Machine-learning estimates, not calculations

Crystal & System & Method & Remark & Result \\
\hline
monoclinic ZrO2 & Sn on Zr's site next to interstitial O & surrogate HSE06 & - & binding energy (positive if they attract) (between neutral defects) -0.01 eV \\
sapphire (alumina) & O vacancy defect adjacent to the vanadium interstitial & estimated DFT-HSE06 & shallow levels aren't counted & ε(3+/4+) − E_v 2.03 eV \\